Properties predicted by machine learning for real and hypothetical materials (not first-principles results):

With an ML model of a dielectric-dependent hybrid + SOC, we obtain for the β-Al₁.₅In₀.₂₅Ga₀.₂₅O₃/β-In₀.₅Al₀.₅GaO₃ heterojunction, (2̄01) orientation, at the in-plane lattice constant of β-Al₁.₂₅In₀.₂₅Ga₀.₅O₃ (remark: this method failed a lab check) a valence band step from β-Al₀.₅In₀.₅GaO₃ to β-Al₁.₅In₀.₂₅Ga₀.₂₅O₃ of -0.6 eV.

With ML-RPBE, we obtain for the (110) face of SrYB₁₂ (space group Fm3̄m, no. 225) an adsorption energy of atomic hydrogen at the GGA-RPBE level of -0.8 eV.